Properties predicted by machine learning for possibly hypothetical materials (not simulated directly):

ML-r²SCAN shifted to the HSE06 gap + SOC gives Bi4Te24As28Se3S21 (P2_12_12_1) a refractive-index anisotropy at 589 nm of 0.69.
ML-r²SCAN+rVV10 shifted to the HSE06 gap predicts that PuNp2H5Au6F10 (P-4) has a refractive-index anisotropy at 589 nm of 0.35.
ML-r²SCAN shifted to the HSE06 gap gives Mg2NbPt3Sb3 (Cc) a refractive-index anisotropy at 589 nm of 0.27.
ML-r²SCAN+rVV10 shifted to the HSE06 gap predicts that Mg2MnS3 (Pnma) has a refractive-index anisotropy at 589 nm of 0.032.